Compound; Space group; Theory; Shear sound velocity [km s⁻¹]
Sr₆Th₇Mn₃Ga₁₀; P6₃mc, No. 186; ML-r2SCAN; 2.09
MgAl₄Ni₂Au₂; I4/mmm, No. 139; ML-r2SCAN; 2.34
AgGa2; Fm-3m; ML-r2SCAN; 1.36
Sc16B9As3SeS3; R-3m; ML-r2SCAN; 4.56
BeRh₂O₄; I4₁/amd, No. 141; ML-r2SCAN; 3.60
K2NiF4-type SrLaCoO₄; I4mm, No. 107; ML-r2SCAN; 3.79
Ti₃MoZn₂; Cmmm, No. 65; ML-r2SCAN; 2.82
LaYPd2Ge2; P-3m1; ML-r2SCAN; 2.19
Ag₅InF₈; C2/m, No. 12; ML-r2SCAN; 1.099
C₄F₁₀SrP₈O₆; P-1, No. 2; ML-r²SCAN+rVV10; 1.80
Pt₂NiRhGe₄; Amm2, No. 38; ML-r2SCAN; 2.44
Hf₆SiB₂; P-31m, No. 162; ML-r2SCAN; 2.46
Tb₃MnB₇; Cmcm, No. 63; ML-r2SCAN; 4.31
SmGaSiRu7C; P-4m2; ML-r2SCAN; 3.03
Ba₂(SO₄)₃; R-3, No. 148; ML-r²SCAN+U; 2.18
Sr₂Al₄IrRh; Cmcm, No. 63; ML-r2SCAN; 2.60
Zr4Zn4FeCo3Pt4; P-31m; ML-r2SCAN; 2.17
C₆H₂I₆O₂; P2₁/c, No. 14; ML-r²SCAN+rVV10; 1.25
EuPdPt₂; Cmcm, No. 63; ML-r2SCAN; 1.81
Bi11Sc12AsO48; C2; ML-r2SCAN; 3.25
La₇Y₇Ga₁₅Ni₆Pt₁₅; Cmmm, No. 65; ML-r2SCAN; 2.10
Sc3AgAl3Rh2; P-62m; ML-r2SCAN; 2.52
Rb2Cd(SeO3)2; R-3m; ML-r2SCAN; 2.15
Tb₂Zr₇TlZn₁₄Si₇; Cm, No. 8; ML-r2SCAN; 3.14
LiGeSeS; P1, No. 1; ML-r²SCAN+rVV10; 2.04
Rb₂GeB₄O₉; P2₁, No. 4; ML-r2SCAN; 2.56
Y₁₁Ru₄; Fm-3m, No. 225; ML-r2SCAN; 2.04
CaMg₆Zn₄Ga₁₁Au₂; P-3m1, No. 164; ML-r2SCAN; 1.91
IrHfB4; P6/mmm; ML-r2SCAN; 3.70
MnV₂O(PO₄)₂; Pnma, No. 62; ML-r²SCAN+U; 3.75
Zr₃Rh₂PtZnAl₂; Amm2, No. 38; ML-r2SCAN; 2.40
AlGaSb12Pt2; Pmma; ML-r2SCAN; 2.16